Within ML-r2SCAN+rVV10, BiAcTl₂S₄ (P2/m) is found to have a cohesive energy of 4.05 eV/atom.
Within ML-r2SCAN, IrPdZrMg (F-43m) is found to have a states at Fermi level of 0.509 per eV per atom.
NaNbOCl4 (Pmc21) was studied in ML-r2SCAN+rVV10 shifted to the HSE06 gap, where its birefringence at long wavelengths equals 0.091.
Within ML-r2SCAN+rVV10, monoclinic Pb₂O₃(10-1) with a tetragonal CuAl₂(110) overlayer is found to have an interface dipole of -0.19 eV.